Machine-learning estimates for known or invented materials:

Task: estimate the ML-HSE06 on a learned potential's paths result for Mg vacancy diffusion in Mg2AlGa4PN8 [#8] (ion charge: 3, path: the easiest).
Answer: Em 1.60 eV

Task: estimate the ML-HSE06 on a learned potential's paths result for Rb migration by the interstitial mechanism in RbCeSnSe4 [P4/nbm] (charge: 1, path: the easiest).
Answer: Em 0.41 eV

Q: What does ML-r2SCAN on a learned potential's paths give for Sr vacancy diffusion in Sr2ZrO4 [#139] (ion charge: 2, path: the easiest)?
A: The Em is 1.29 eV.

Task: estimate the ML-r2SCAN on a learned potential's paths result for Cr vacancy diffusion in Cr4C5 [#55] (path: the easiest).
Answer: Em 2.93 eV

Q: What does ML-HSE06 on a learned potential's paths give for Te_i diffusion in TaVFeCu3Te6 [#14] (path: the easiest)?
A: The Em is 0.40 eV.

Task: estimate the ML-HSE06 on a learned potential's paths result for Fe migration by the vacancy mechanism in Na2Fe(SO4)2·4H2O [P21/c] (charge: 2, path: the easiest).
Answer: Em 1.39 eV

Q: What does ML-r2SCAN on a learned potential's paths give for C vacancy diffusion in C6H7ClCoN2O3 [#14] (ion charge: 2, path: the easiest)?
A: The Em is 1.10 eV.

Q: What does ML-HSE06 on a learned potential's paths give for Ca vacancy diffusion in triclinic CaGe2O5 (ion charge: 2, path: the easiest)?
A: The Em is 3.22 eV.

Task: estimate the ML-r2SCAN on a learned potential's paths result for Cu vacancy diffusion in Cu3BiS4 [#121] (path: the easiest).
Answer: Em 0.76 eV

Task: estimate the ML-r2SCAN+rVV10 on a learned potential's paths result for Al_i diffusion in ordered In0.75Al0.25As [#215] (ion charge: 3, path: the easiest).
Answer: Em 1.26 eV

Task: estimate the ML-r2SCAN on a learned potential's paths result for Ga migration by the vacancy mechanism in CaSc3Rh8Ga4 [Pm-3m] (path: the easiest).
Answer: Em 2.18 eV

Q: What does ML-HSE06 on a learned potential's paths give for Sn_i diffusion in SnSb4Te7 [#164] (ion charge: 2, path: the easiest)?
A: The Em is 0.79 eV.

Q: What does ML-r2SCAN on a learned potential's paths give for Ru migration by the vacancy mechanism in WRu3 [P63/mmc] (path: the easiest)?
A: The Em is 1.88 eV.

Q: What does ML-HSE06 on a learned potential's paths give for Zn_i diffusion in ZnN2 [#14] (path: the easiest)?
A: The Em is 0.41 eV.

Q: What does ML-r2SCAN on a learned potential's paths give for Rh vacancy diffusion in RhTaO4 [#15] (ion charge: 3, path: the easiest)?
A: The Em is 2.80 eV.

Task: estimate the ML-HSE06 on a learned potential's paths result for Ag vacancy diffusion in Ag3GaS3 [#14] (ion charge: 3, path: the easiest).
Answer: Em 0.17 eV

Q: What does ML-r2SCAN on a learned potential's paths give for Si vacancy diffusion in Sr3Y2HfSi4 [#62] (path: the easiest)?
A: The Em is 1.61 eV.

Task: estimate the ML-r2SCAN on a learned potential's paths result for O vacancy diffusion in TlSbO2 [#15] (ion charge: -2, path: the easiest).
Answer: Em 0.51 eV

Task: estimate the ML-r2SCAN+rVV10 on a learned potential's paths result for Cs vacancy diffusion in CsThS2F [#11] (ion charge: 1, path: the easiest).
Answer: Em 0.67 eV

Q: What does ML-r2SCAN on a learned potential's paths give for O migration by the vacancy mechanism in Li2CoO2 [I41/acd] (charge: -2, path: the easiest)?
A: The Em is 1.22 eV.

Task: estimate the ML-r2SCAN on a learned potential's paths result for N vacancy diffusion in Hf2N [#141] (path: the easiest).
Answer: Em 3.01 eV

Q: What does ML-r2SCAN on a learned potential's paths give for Li vacancy diffusion in LiGe [#63] (path: the easiest)?
A: The Em is 0.31 eV.

Q: What does ML-r2SCAN on a learned potential's paths give for Sr vacancy diffusion in Sr5P4O15 [#165] (ion charge: 2, path: the easiest)?
A: The Em is 1.36 eV.

Q: What does ML-r2SCAN on a learned potential's paths give for O_i diffusion in LaPu2O6 [#164] (path: the easiest)?
A: The Em is 0.96 eV.

Q: What does ML-r2SCAN on a learned potential's paths give for Ti vacancy diffusion in TiMo [#227] (path: the easiest)?
A: The Em is 0.39 eV.

Task: estimate the ML-r2SCAN on a learned potential's paths result for Co vacancy diffusion in NdCo4B [#191] (path: the easiest).
Answer: Em 1.41 eV

Q: What does ML-HSE06 on a learned potential's paths give for F migration by the vacancy mechanism in ZnCuNiF7 [P21/m] (charge: -1, path: the easiest)?
A: The Em is 0.54 eV.

Q: What does ML-HSE06 on a learned potential's paths give for O vacancy diffusion in Sr5Ta4O15 [#164] (ion charge: -2, path: the easiest)?
A: The Em is 0.99 eV.

Q: What does ML-r2SCAN on a learned potential's paths give for Ag_i diffusion in SrAg [#221] (path: the easiest)?
A: The Em is 0.11 eV.

Q: What does ML-r2SCAN+U on a learned potential's paths give for O migration by the interstitial mechanism in VSnGe2Sb2O6 [R-3m] (path: the easiest)?
A: The Em is 0.88 eV.

Task: estimate the ML-r2SCAN+rVV10 on a learned potential's paths result for Si vacancy diffusion in GeSiSb2As2 [#156] (ion charge: 2, path: the easiest).
Answer: Em 1.28 eV

Q: What does ML-r2SCAN+rVV10 on a learned potential's paths give for Ag vacancy diffusion in AgAlSe2 [#122] (ion charge: 1, path: the easiest)?
A: The Em is 0.39 eV.